{"compound": "amorphous TbO₀.₉₁N₀.₃₉/ML molybdenum ditelluride gate stack", "method": "ML-r2SCAN with hybrid band edges", "remark": "a learned potential made the glass; this method failed a lab check; 4f levels left out", "electron tunneling barrier [eV]": 2.10}
{"compound": "amorphous Nb₀.₆Zr₀.₄O₁.₂₂Sm₀.₅₂/4H-SiC gate stack", "method": "ML-r2SCAN with hybrid band edges", "remark": "a learned potential made the glass; this method failed a lab check; 4f levels left out", "electron tunneling barrier [eV]": -0.24}